# Machine-learning estimates for known or invented materials (not simulated directly)

With ML-r²SCAN, we obtain for non-crystalline Ge64As14Se22 (remark: a learned potential made the glass) a zero-frequency dielectric constant of 21.8.
Calculations on a NaSn3P3(0 2 1) slab (Pmc2_1, No. 26) with ML-r²SCAN yield an ionization potential of 4.55 eV.
With ML-r²SCAN+rVV10, we obtain for indium phosphide (100) deposited on zirconium carbide (100), lattice match 2 (remark: this method failed a lab check) an interfacial work of separation of 1.56 J/m².
With ML-r²SCAN, we obtain for an AlRh3(11-20) slab (P6_3/mmc, No. 194) a work function of 4.65 eV.
With ML-r²SCAN+rVV10, we obtain for non-crystalline Si0.76Y0.24O1.123N0.505 (remark: a learned potential made the glass) an E_form of -2.54 eV per atom.
Calculations on Ca3CoN3 (P6_3/m, No. 176) with ML-r²SCAN yield an effective mass of electrons of 4.6 m_e.
With ML-r²SCAN, we obtain for ScAu (P4/nmm, No. 129) a bulk elastic modulus of 107 GPa.
With ML-r²SCAN+rVV10, we obtain for non-crystalline Si0.47Al0.28Sr0.16Ta0.09O0.946N0.532 (remark: a learned potential made the glass) a Young modulus of 118 GPa.